Ag$_{2}$GaAlSe$_{4}$ (#82) was studied in ML-HSE06, where its electronic permittivity equals 6.4.
Within ML-r2SCAN, a CdW/HfO$_{2}$ stack (remark: a learned potential made the glass; this method failed a lab check) is found to have an effective work function of 3.8 eV.
Within ML-r2SCAN with HSE06 band edges, interstitial Ni in NiO (P42/mmc) (in the growth that favours it most) (remark: further charges may be stable) is found to have a formation energy with Fermi level in mid gap of 3.8 eV.
Within ML-r2SCAN+rVV10, a (041)-oriented Mg$_{2}$Zn$_{3}$ surface (#65) is found to have a work function of 3.9 eV.
Within ML-r2SCAN, Bi$_{9}$VO$_{16}$ (#81) is found to have a shear modulus of 28 GPa.
amorphous As50Te39Se11 was studied in ML-r2SCAN+D3 (remark: a learned potential made the glass), where its formation energy equals 0.1 eV/atom.
Within ML-HSE06, amorphous Al$_{0.48}$Y$_{0.43}$Sr$_{0.09}$O$_{0.805}$N$_{0.433}$ (remark: a learned potential made the glass) is found to have a predicted gap with tail states of 3.6 eV.
N on S's site in KBi2CuS4 (Cmc21) (in the growth that favours it most) was studied in ML-r2SCAN with HSE06 band edges (remark: further charges may be stable), where its formation energy with Fermi level in mid gap equals 3.0 eV.